Estimates from a network trained on simulations for known or invented materials

[ML-r2SCAN shifted to the HSE06 gap] BaNi2O3 (Cmmm): direct absorption onset at α = 10 μm⁻¹ = 3.62 eV